# Machine-learning estimates

When CaF12Li2SrTl2 in Pc, #7 is calculated with ML-r²SCAN shifted to the HSE06 gap, the direct absorption onset at α = 1 μm⁻¹ is 5.39 eV. When C12H9ClN4Pt in C2/c, #15 is calculated with ML-r²SCAN+rVV10 shifted to the HSE06 gap, the direct absorption onset at α = 1 μm⁻¹ is 3.34 eV. When Ca2CoNb2O8 in C2/c, #15 is calculated with ML-r²SCAN+U shifted to the HSE06 gap, the direct absorption onset at α = 1 μm⁻¹ is 4.22 eV. When BK3O8V2 in C2/m, #12 is calculated with ML-r²SCAN+U shifted to the HSE06 gap, the direct absorption onset at α = 1 μm⁻¹ is 4.99 eV. We ran ML-r²SCAN shifted to the HSE06 gap on Sr10Pa3As2N13 in P1 and found that its direct absorption onset at α = 1 μm⁻¹ is 1.57 eV. When BiInSe2 in R3m, #160 is calculated with ML-r²SCAN shifted to the HSE06 gap + spin-orbit coupling, the direct absorption onset at α = 1 μm⁻¹ is 0.40 eV. When S10H11F4N3O6 in C2 is calculated with ML-r²SCAN+rVV10 shifted to the HSE06 gap, the direct absorption onset at α = 1 μm⁻¹ is 4.05 eV. We ran ML-r²SCAN+rVV10 shifted to the HSE06 gap on C4H7Al3FN2O12As3 in P-1, #2 and found that its direct absorption onset at α = 1 μm⁻¹ is 5.89 eV.